Provenance: each value below was estimated by a machine-learned model emulating the named method, and none was calculated or measured. Some random noise has been added.

Within ML-HSE06 hybrid DFT, the association energy (neutral pair from neutral constituents, energy cost of separating the pair) for the F-O pair (F(i)–O(Ge)) in zinc-blende SiGe (alloy in an ordered configuration) comes to 2.6 eV.
The ML-HSE06 hybrid DFT value of the binding energy (positive if they attract) (between neutral defects) for an aluminum interstitial next to a substitutional sodium impurity at the germanium site in zinc-blende SiGe (F-43m, chemically ordered alloy) is 4.2 eV.
Here the complex binding energy (neutral pair from neutral constituents, energy cost of separating the pair) for N on Si's site next to interstitial Mn in diamond cubic Si (Fd-3m) is given by ML-HSE06 hybrid DFT as about 1.58 eV.
For a vacancy decorated with two In and two Zn on adjacent substitutional sites in Si (remark: all defects neutral), the ML-HSE06 hybrid DFT total vacancy-dopant binding energy is 6.8 eV.
The ML-HSE06 hybrid DFT data give the interstitial-to-cluster binding energy for a vacancy decorated with four S on adjacent substitutional sites in Si-I with interstitial Na attached (remark: all defects neutral) as 2.55 eV.
Estimated E_bind (isolated defects minus complex) for neutral pair from neutral constituents for the O_Ge–Y_Ge pair in germanium (Ge) (ML-HSE06 hybrid DFT): 3.49 eV.
For the interstitial binding energy (relative to the existing neutral cluster and a distant neutral interstitial, positive if bound) of a single GaV defect in Si after capturing an interstitial Co atom, ML-HSE06 hybrid DFT yields about 3.7 eV.
ML-HSE06 hybrid DFT predicts the binding energy (positive if they attract) (between neutral defects) for an In_Si-N_Si pair in silicon-I to be 2.1 eV.
At the ML-HSE06 hybrid DFT level, the complex binding energy for neutral pair from neutral constituents (> 0 is attractive) for the Fe_i-As_Ge complex in zinc-blende Si0.5Ge0.5 (#216, atomically ordered alloy) is 0.4 eV.
Next is an indium dopant on a silicon site neighboring a tungsten interstitial in zincblende SiGe (an ordered alloy), where ML-HSE06 hybrid DFT puts the pairing energy for neutral defects (positive means attraction) at 1.1 eV.
Estimated pair binding energy (neutral pair from neutral constituents, positive = bound) for a pair made of interstitial F and interstitial Fe in elemental silicon (ML-HSE06 hybrid DFT): 0.31 eV.
Here the sequential binding energy (energy with which the preformed neutral cluster holds one further neutral interstitial) for the complex formed when an interstitial C atom joins a complex of one vacancy and four Zn on adjoining lattice sites in Si-I is given by ML-HSE06 hybrid DFT as 3.38 eV.
Turning to a substitutional Cu atom paired with a Ti interstitial in diamond cubic silicon (Fd-3m), the ML-HSE06 hybrid DFT association energy for neutral defects (positive = bound) amounts to 2.6 eV.
Estimated binding energy (positive if they attract) (between neutral defects) for the vacancy–Ti complex (v_Si–Tiᵢ) in diamond cubic elemental silicon (ML-HSE06 hybrid DFT): about 3.0 eV.
